compound & method & remark & result \\
\hline
BaHf$_{0.5}$Sn$_{0.5}$O$_3$/BaZr$_{0.75}$Ge$_{0.25}$O$_3$ heterostructure, coherently strained to (001)-oriented Y$_{0.5}$Bi$_{0.5}$ScO$_3$ & an ML model of a dielectric-dependent hybrid + SOC & this method failed a lab check & VBO (BaHf$_{0.5}$Sn$_{0.5}$O$_3$ − BaZr$_{0.75}$Ge$_{0.25}$O$_3$) -0.19 eV \\
β-AlGaO$_3$/β-(Al$_{0.75}$In$_{0.25}$)$_2$O$_3$ heterostructure, coherently strained to ($\bar{2}$01)-oriented β-Al$_{0.75}$Ga$_{1.25}$O$_3$ & an ML model of a dielectric-dependent hybrid + SOC & this method failed a lab check & VBO (β-AlGaO$_3$ − β-Al$_{1.5}$In$_{0.5}$O$_3$) -0.23 eV \\
β-Al0.25Ga1.75O3/β-Al0.75In0.5Ga0.75O3 on β-Bi2O3(010) & an ML model of a dielectric-dependent hybrid + SOC & this method failed a lab check & VBO (β-Al$_{0.25}$Ga$_{1.75}$O$_3$ − β-Al$_{0.75}$In$_{0.5}$Ga$_{0.75}$O$_3$) 0.05 eV \\
β-(Al$_{0.625}$Ga$_{0.375}$)$_2$O$_3$/β-Ga$_2$O$_3$ heterostructure, coherently strained to ($\bar{2}$01)-oriented β-Al$_{0.25}$Ga$_{1.75}$O$_3$ & an ML model of a dielectric-dependent hybrid + SOC & this method failed a lab check & VBO (β-Al$_{1.25}$Ga$_{0.75}$O$_3$ − β-Ga$_2$O$_3$) -0.27 eV \\
KTa0.25Nb0.75O3/Sr0.5Pb0.5ZrO3 on AgTaO3(001) & an ML model of a dielectric-dependent hybrid + SOC & this method failed a lab check & VBO (KTa$_{0.25}$Nb$_{0.75}$O$_3$ − Sr$_{0.5}$Pb$_{0.5}$ZrO$_3$) -1.09 eV \\
β-Al$_{0.5}$In$_{0.25}$Ga$_{1.25}$O$_3$/β-Al$_{1.5}$In$_{0.25}$Ga$_{0.25}$O$_3$ heterostructure, coherently strained to (010)-oriented β-Ga$_2$O$_3$ & an ML model of a dielectric-dependent hybrid + SOC & this method failed a lab check & VBO (β-Al$_{0.5}$In$_{0.25}$Ga$_{1.25}$O$_3$ − β-Al$_{1.5}$In$_{0.25}$Ga$_{0.25}$O$_3$) 0.29 eV \\
NaSbO3/LaAl0.25Y0.75O3 on NaNbO3(001) & an ML model of a dielectric-dependent hybrid + SOC & this method failed a lab check & VBO (NaSbO$_3$ − LaAl$_{0.25}$Y$_{0.75}$O$_3$) -1.01 eV \\
β-Al1.25In0.5Ga0.25O3/β-In0.5Ga1.5O3 on β-Al0.5Ga1.5O3(−201) & an ML model of a dielectric-dependent hybrid + SOC & this method failed a lab check & VBO (β-Al$_{1.25}$In$_{0.5}$Ga$_{0.25}$O$_3$ − β-In$_{0.5}$Ga$_{1.5}$O$_3$) -0.23 eV \\
β-Al$_{0.5}$In$_{0.25}$Ga$_{1.25}$O$_3$/β-Al$_{0.75}$In$_{0.25}$GaO$_3$ heterostructure, coherently strained to (010)-oriented β-AlGaO$_3$ & an ML model of a dielectric-dependent hybrid + SOC & this method failed a lab check & VBO (β-Al$_{0.5}$In$_{0.25}$Ga$_{1.25}$O$_3$ − β-Al$_{0.75}$In$_{0.25}$GaO$_3$) 0.10 eV \\
β-(In$_{0.125}$Ga$_{0.875}$)$_2$O$_3$/β-AlIn$_{0.5}$Ga$_{0.5}$O$_3$ heterostructure, coherently strained to (010)-oriented β-Al$_{0.25}$In$_{0.25}$Ga$_{1.5}$O$_3$ & an ML model of a dielectric-dependent hybrid + SOC & this method failed a lab check & VBO (β-In$_{0.25}$Ga$_{1.75}$O$_3$ − β-AlIn$_{0.5}$Ga$_{0.5}$O$_3$) 0.03 eV \\
β-Al$_{0.5}$In$_{0.25}$Ga$_{1.25}$O$_3$/β-Y$_2$O$_3$ heterostructure, coherently strained to (001)-oriented β-Ga$_2$O$_3$ & an ML model of a dielectric-dependent hybrid + SOC & this method failed a lab check & VBO (β-Al$_{0.5}$In$_{0.25}$Ga$_{1.25}$O$_3$ − β-Y$_2$O$_3$) 0.12 eV \\
β-(In$_{0.125}$Ga$_{0.875}$)$_2$O$_3$/β-(Al$_{0.75}$Ga$_{0.25}$)$_2$O$_3$ heterostructure, coherently strained to (010)-oriented β-Al$_{1.5}$Ga$_{0.5}$O$_3$ & an ML model of a dielectric-dependent hybrid + SOC & this method failed a lab check & VBO (β-In$_{0.25}$Ga$_{1.75}$O$_3$ − β-Al$_{1.5}$Ga$_{0.5}$O$_3$) 0.19 eV \\
PbZr$_{0.75}$Ti$_{0.25}$O$_3$/YScO$_3$ heterostructure, coherently strained to (001)-oriented PbZr$_{0.75}$Ti$_{0.25}$O$_3$ & an ML model of a dielectric-dependent hybrid + SOC & this method failed a lab check & VBO (PbZr$_{0.75}$Ti$_{0.25}$O$_3$ − YScO$_3$) 0.76 eV \\
NaTaO$_3$/KTaO$_3$ heterostructure, coherently strained to (001)-oriented CaTiO$_3$ & an ML model of a dielectric-dependent hybrid + SOC & this method failed a lab check & VBO (NaTaO$_3$ − KTaO$_3$) -0.15 eV \\
LaAlO$_3$/BaTiO$_3$ heterostructure, coherently strained to (001)-oriented SrTiO$_3$ & an ML model of a dielectric-dependent hybrid + SOC & this method failed a lab check & VBO (LaAlO$_3$ − BaTiO$_3$) -0.24 eV \\
SrHf$_{0.5}$Sn$_{0.5}$O$_3$/NaSbO$_3$ heterostructure, coherently strained to (001)-oriented KNbO$_3$ & an ML model of a dielectric-dependent hybrid + SOC & this method failed a lab check & VBO (SrHf$_{0.5}$Sn$_{0.5}$O$_3$ − NaSbO$_3$) -0.02 eV \\